{"formula": "GeS4Sn3", "sg": "Pm", "xc": "ML-DFT (r2SCAN)", "ion-clamped dielectric constant": 12}
{"formula": "AsIn3O9Sr2", "sg": "P21", "case": "temperature: 300", "xc": "ML-DFT (r2SCAN)", "average LTC at 300 K excluding isotope scattering, from r2SCAN Boltzmann transport calculations [W m-1 K-1]": 1.7}
{"formula": "amorphous niobium aluminum titanium oxide (Al/(Nb+Al+Ti) = 0.27, Ti/(Nb+Al+Ti) = 0.11)", "xc": "ML-r²SCAN+rVV10", "remark": "a learned potential made the glass", "modulus of elasticity in tension [GPa]": 86}
{"formula": "Ra2MgPtO6", "sg": "Fm-3m", "xc": "ML-DFT (r2SCAN)", "E_f [eV atom⁻¹]": -2.0}
{"formula": "F10SrTi2(201)", "sg": "C2/m", "xc": "ML-DFT (r2SCAN)", "surface formation energy [J/m2]": 0.2}
{"formula": "Al15N3O12W2", "sg": "P21/m", "xc": "ML-DFT (r2SCAN)", "estimated VBM–CBM gap [eV]": 0.3}
{"formula": "Pd2O2SeS", "sg": "P4mm", "xc": "ML-hybrid DFT (HSE06)", "estimated VBM–CBM gap [eV]": 0.1}
{"formula": "NiRh2Se4", "sg": "C2/m", "xc": "ML-DFT (PBEsol)", "bulk resistivity at room temperature [μΩ·cm]": 94}
{"formula": "H8N10(001)", "sg": "P21/c", "xc": "ML-r²SCAN+rVV10", "IP [eV]": 6.2}
{"formula": "LaGaO3/LaAl0.75Sc0.25O3 on SrTiO3(001)", "xc": "an ML model of a dielectric-dependent hybrid with spin–orbit coupling", "remark": "this method failed a lab check", "band offset CBM(LaAl0.75Sc0.25O3) − CBM(LaGaO3) [eV]": 0.4}
{"formula": "β-Al0.5In0.25Ga1.25O3/β-(AlxGa1−x)2O3 (x = 0.25) interface grown on β-Al0.25Ga1.75O3(010)", "xc": "an ML model of a dielectric-dependent hybrid with spin–orbit coupling", "remark": "this method failed a lab check", "band offset CBM(β-Al0.5Ga1.5O3) − CBM(β-Al0.5In0.25Ga1.25O3) [eV]": 0.3}
{"formula": "hexagonal Ti(10-11)/α-GaGeTe(0001) junction", "xc": "ML-r²SCAN+rVV10", "remark": "this method failed a lab check", "work of separation W_sep [J/m2]": 1.7}